Estimates, from a fitted model

Columns: ML-estimated band-gap energy [electron-volts]; ML-estimated formation enthalpy [eV/atom]; ML-estimated volume per atom [Å³]
zinc yttrium oxide (Zn0.99Y0.01O): 3.28 -1.83 12.11
Sn13Se3Br20: 2.50 -0.78 30.4
Ba2GeP4O10: 5.13 -2.51 15.39
Si0.3Ge0.7S2: 3.46 -0.57 23.7
lithium zinc molybdenum oxide (Li2Zn3Mo4O12): 1.56 -2.03 10.78
Ti0.8Zr0.2Te3O8: 3.69 -1.70 14.09
europium manganese sulfide (EuMnS3): 1.00 -1.53 20.4
SrScSi4N7: 4.58 -1.49 11.05